Surrogate-model predictions

Task: estimate the surrogate HSE06 result for one Ni atom in place of a host Ga atom next to one Fe atom in place of a host Ga atom in zinc-blende GaAs.
Answer: binding energy (positive if they attract) (between neutral defects) 0.15 eV

Q: What does ML-HSE06 give for interstitial N with a single Be atom replacing Si as its nearest neighbour in 4H-SiC?
A: The complex binding energy for total charge -2 is 0.95 eV.

Q: What does surrogate HSE06 give for the N_O substitutional defect directly beside Ca substituting for Zr in Hf0.5Zr0.5O2 in hafnia's polar orthorhombic form, with Hf and Zr in alternate (001) planes?
A: The binding energy associated with Ca_Zr(-2) + N_O(+3) → Ca_Zr–N_O(+1) is 1.56 eV.

Task: estimate the surrogate HSE06 result for As on O's site next to interstitial H in monoclinic ZrO2 [P21/c].
Answer: binding energy, neutral complex from neutral partners 3.45 eV

Task: estimate the ML-HSE06 result for Zn substituting for Si paired with an extra, interstitial H atom in beta-Si3N4 [P63/m].
Answer: binding energy (positive if they attract) (Zn_Si(-2) + H_i(-1) → Zn_Si–H_i(-3)) -0.88 eV

Q: What does ML-estimated HSE06 give for Fe on Ga's site next to Mn on Ga's site in wurtzite GaN?
A: The binding energy evaluated at mid-gap is 0.22 eV.

Q: What does surrogate HSE06 give for Na on the Hf sublattice immediately neighbouring the Zr_Hf substitutional defect in monoclinic HfO2?
A: The binding energy (positive if they attract) (Na_Hf(0) + Zr_Hf(0) → Na_Hf–Zr_Hf(0)) is 0 eV.

Task: estimate the ML-predicted HSE06 result for a complex of a vacancy on the Ga site and a K interstitial in InGaZnO4 [P2/m] (an ordered alloy).
Answer: complex binding energy with E_F at mid-gap 1.99 eV

Q: What does estimated HSE06 give for a nearest-neighbor pair of substitutional Hf on the Sn sublattice and substitutional As on the Sn sublattice in cassiterite (SnO2)?
A: The binding energy (Fermi level at mid-gap) is 0.17 eV.

Q: What does surrogate HSE06 give for a single H interstitial immediately neighbouring one Na atom in an interstitial position in α-quartz SiO2?
A: The binding energy (positive if they attract) (Fermi level at the conduction band's bottom) is -0.25 eV.

Q: What does surrogate HSE06 give for the 1NN complex of the H interstitial with the P-on-Zn substitution in wurtzite ZnO [P63mc]?
A: The charge-conserving binding energy for P_Zn(+1) + H_i(+1) → P_Zn–H_i(+2) is 0.13 eV.

Q: What does ML-HSE06 give for a nearest-neighbor pair of P on the S site and La on the Mo site in 2H-MoS2 [P63/mmc]?
A: The pair binding energy (La_Mo(-1) + P_S(-1) → La_Mo–P_S(-2)) is -0.59 eV.

Task: estimate the surrogate HSE06 result for the V_Ga-O_i complex in monoclinic Ga2O3.
Answer: binding energy in the neutral charge state 2.35 eV

Q: What does surrogate HSE06 give for the nearest-neighbour configuration of Si substituting for Ti and Ni substituting for Sr in antiferrodistortive SrTiO3?
A: The energy lowering upon pairing, Ni_Sr(0) + Si_Ti(0) → Ni_Sr–Si_Ti(0) is 0.01 eV.

Q: What does surrogate HSE06 give for a nearest-neighbor pair of Re at an Al site and As at an Al site in wurtzite AlN?
A: The defect-pair binding energy for As_Al(+2) + Re_Al(+2) → As_Al–Re_Al(+4) is -1.94 eV.

Task: estimate the ML-predicted HSE06 result for one Zn atom in place of a host B atom next to Sb substituting for B in BN [F-43m].
Answer: Fermi-level-dependent binding energy at the conduction band's bottom 0.3 eV

Task: estimate the estimated HSE06 result for Zr on Al's site next to interstitial Cr in α-Al2O3.
Answer: binding energy (positive if they attract) (Zr_Al(-1) + Cr_i(-1) → Zr_Al–Cr_i(-2)) 1.36 eV

Task: estimate the ML-HSE06 result for the As_La-Ge_La pair in A-La2O3.
Answer: binding energy evaluated at mid-gap 0.57 eV

Task: estimate the ML-estimated HSE06 result for a complex of a niobium atom occupying a zinc site and substitutional silicon on the zinc sublattice in zinc-blende ZnS [F-43m].
Answer: binding energy in the neutral charge state 0.47 eV

Task: estimate the surrogate HSE06 result for a complex of substitutional P on the Sn sublattice and a H interstitial in litharge-type SnO.
Answer: binding energy (Fermi level at mid-gap) 0.78 eV

Task: estimate the estimated HSE06 result for an In_C substitution next to tungsten at a carbon site in cubic diamond (C).
Answer: energy gain upon In_C(-1) + W_C(+2) → In_C–W_C(+1) 3.41 eV

Task: estimate the ML-HSE06 result for Sb occupying one Al site and Nb on the Al sublattice on neighbouring sites in zinc-blende AlAs [F-43m].
Answer: complex binding energy for total charge -1 0.37 eV

Task: estimate the ML-estimated HSE06 result for the Be_Ce substitutional defect as a nearest neighbour of the N_i defect in fluorite CeO2.
Answer: binding energy of the 0 complex 2.32 eV

Q: What does ML-HSE06 give for Ti at a site normally held by In with one In atom in an interstitial position as its nearest neighbour in bixbyite In2O3 [Ia-3]?
A: The neutral complex dissociation energy is 0.18 eV.

Task: estimate the estimated HSE06 result for an extra, interstitial N atom beside a C atom at an interstitial site in zinc-blende CdTe.
Answer: charge-neutral pair binding energy 0.96 eV

Task: estimate the estimated HSE06 result for the C_Te-Cl_Te complex in ZnTe [F-43m].
Answer: binding energy (positive if they attract) (between neutral defects) 2.29 eV

Task: estimate the surrogate HSE06 result for a complex of a Cr atom at an interstitial site and a F interstitial in diamond cubic Si [Fd-3m].
Answer: binding energy with the Fermi level at the valence band's top -0.07 eV

Task: estimate the ML-estimated HSE06 result for Sc on the Ge site paired with interstitial Ni in zinc-blende SiGe (an ordered alloy).
Answer: complex binding energy, Sc_Ge(-1) + Ni_i(+1) + h⁺ → Sc_Ge–Ni_i(+1) 0.77 eV

Task: estimate the ML-HSE06 result for substitutional S on the N site immediately neighbouring one Sn atom in place of a host Si atom in orthorhombic Si2N2O.
Answer: binding energy (Fermi level at the valence band's top) 0.14 eV

Task: estimate the ML-HSE06 result for a V_O vacancy beside an As atom occupying a Mg site in rock-salt MgO.
Answer: binding energy of the pair in charge state +1 1.41 eV

Task: estimate the surrogate HSE06 result for the C_O-Ga_Al complex in rhombohedral perovskite LaAlO3.
Answer: binding energy for C_O(-1) + Ga_Al(0) → C_O–Ga_Al(-1) 0.25 eV

Task: estimate the ML-predicted HSE06 result for a nearest-neighbor pair of a C atom at an interstitial site and a Zn_Be substitution in wurtzite BeO.
Answer: energy released by the reaction Zn_Be(0) + C_i(+1) → Zn_Be–C_i(+1) 0.49 eV